ML-r2SCAN with HSE06's shift predicts that Si-La-O glass (cation ratio Si:La = 86:14) (remark: a learned potential made the glass; this method failed a lab check) has an estimated Tauc gap of 6.63 eV.
ML-r2SCAN+rVV10 predicts that Al-Ge-Si-O glass (cation ratio Al:Ge:Si = 56:32:12) (remark: a learned potential made the glass) has a formation energy of -2.64 eV/atom.
ML-r2SCAN+rVV10 gives Si-Nb-Y-O glass (cation ratio Si:Nb:Y = 58:34:8) (remark: a learned potential made the glass) a Young's modulus of 62 GPa.
ML-r2SCAN+rVV10 predicts that rhombohedral AuBrNaRb (space group No. 160) has a hole mass of 2.22 m_e.
ML-r²SCAN gives SrIr4Ga2Ge4 (space group I-42m) a bulk modulus of 154 GPa.
ML-r²SCAN gives hexagonal In3Ir4LaSn2Tm2 (space group No. 194) a phonon-limited resistivity at 300 K of 50 μΩ cm.
ML-DD-r2SCANH with spin-orbit coupling predicts that orthorhombic BaCd2O3 (space group No. 36) has an estimated band gap of 2.85 eV.
ML-r²SCAN predicts that non-crystalline W-Co (36 at.% Co, balance W) (remark: a learned potential made the glass) has a density of 16.30 g/cm³.
ML-r²SCAN gives the (105) surface of tetragonal LiO3Zn4 (space group No. 139) a work function of 3.68 eV.
ML-r2SCAN with HSE06 band edges gives titanium diboride in contact with gallium nitride (10-10) (remark: this method failed a lab check) an electron barrier of 0.79 eV.
ML-HSE gives Nb2Cu2AlBi (space group P-1) an estimated band gap of 0.00 eV.
ML-r²SCAN predicts that the (01-13) surface of trigonal AsP2Y3 (space group No. 164) has a surface energy of 1.08 J/m2.